Neural-network predictions for possibly hypothetical materials (not calculations)

Crystal	Functional	Remark	Static dielectric constant
amorphous 54.7SiO2–16.3Bi2O3–29.1HfO2 (mol%)	ML-r2SCAN	a learned potential made the glass	11.5
amorphous 71Bi2O3–29Y2O3 (mol%)	ML-r2SCAN	a learned potential made the glass	22.1
a-Ge17Se61Te22	ML-r2SCAN	a learned potential made the glass	12.3
amorphous 79GeO2–21TiO2 (mol%)	ML-r2SCAN	a learned potential made the glass	7.21
a-Si56Te31S13	ML-r2SCAN	a learned potential made the glass	11.1
amorphous 43.1Ta2O5–19.5Y2O3–37.4HfO2 (mol%)	ML-r2SCAN	a learned potential made the glass	19.0
Si28W25In47 amorphous alloy	ML-r2SCAN	a learned potential made the glass	21.4
a-Sb36Ga12Se52	ML-r2SCAN	a learned potential made the glass	25.4